Estimates, from a fitted model

For each compound: ML-estimated Hill shear modulus [gigapascals]; ML-estimated volume modulus [gigapascals]; ML-estimated formation enthalpy per atom [eV/atom]; ML-estimated melting point [K]; ML-estimated room-temperature thermal conductivity [W m⁻¹ K⁻¹]
Mn₂B₆Pt₆Au₃ | 59 204 -0.21 1344 13
Sm₂Pb₂O₇ [Fd3̄m] | 72 165 -2.3 1839 1.9
Zr₅Ge₂C₃ | 108 173 -1.0 2553 26
Mn₂SnC | 56 118 -0.10 1416 13
beryllium ferrite | 82 194 -2.1 1678 10
ZnVW | 96 186 -0.04 1783 27
TlZnSb [Pnma] | 15.8 34.5 -0.08 690 2.9
Au₃AlC₂ | 35.1 119 0.39 1099 14
CeTiZr [Im-3m] | 20.0 57 -0.04 1337 10
GaAs0.97P0.03 | 46.7 74 -0.42 1418 20
Al0.25C0.75 [Fd-3m] | 75 131 0.28 1619 51
Cs₂Be₃F₈ | 13.3 20.8 -3.5 783 1.6
Mn₃Sc₂(SiO₄)₃ | 78 154 -3.1 1803 3.8
CdSiMo | 73 137 -0.16 1500 11
Sr2ZnP2 | 31.0 52 -1.0 1559 2.1
NaCdF₃ [Pm3̄m] | 22.7 58 -2.6 1133 2.6
Au₆Pt₅ [C2/c] | 47.8 219 0.02 1461 110
FeBSb₆ [Im3̄] | 46.4 77 -0.02 929 2.1
MoTaV | 68 232 -0.11 2438 48
Mn₀.₉₅V₀.₀₅O | 57 147 -2.0 1955 5.7
Zr₀.₉Ti₀.₁C₀.₉₆₇ | 169 221 -1.1 3452 28
EuMg3(OH)6Br3 | 22.5 40.0 -2.0 957 2.7
Na₂O₂₂Sm₉Ta₃ | 69 137 -3.5 2220 1.3
LiBa₂ [P6₃/mmc] | 5.5 9.8 -0.03 741 9
Ca₄Ga₆O₁₃ [I4̄3m] | 34.6 96 -2.7 1912 5.1
LiCaCl₃ | 14.3 28.8 -2.5 818 1.5
Ga₂Nd₂O₇Sr | 82 154 -3.1 1861 2.9
Ce₀.₂Y₀.₈ | 20.3 36.8 -0.06 1404 9
Al2Mn3Ge3O12 | 85 172 -2.4 1764 3.9
SmSeF | 47.2 91 -3.1 1816 3.1
CdInGaSe₄ | 18.6 37.1 -0.71 1233 1.7
K2Zn2SiO5 | 31.0 73 -2.3 1448 2.5